Estimates for ideal, clean interfaces

At the estimated r2SCAN+rVV10 level, tetragonal TaRu(110)/hexagonal Sr(10-10) shows an interface separation energy of 2.1 J m-2.

According to estimated r2SCAN+rVV10, Cmcm ScSi(010) on Fm-3m Li2Te(111) (remark: this method failed a lab check: work of separation) has an interface separation energy of 0.9 J m-2.

At the estimated r2SCAN+rVV10 level, trigonal MgBr2(0001)/orthorhombic Ag3AsS4(010) shows an interface separation energy of 0.2 J m-2.

According to estimated r2SCAN+rVV10, hexagonal Ti2GaC(0001)/cubic Mo3Ge(100) has an interface separation energy of 4.3 J m-2.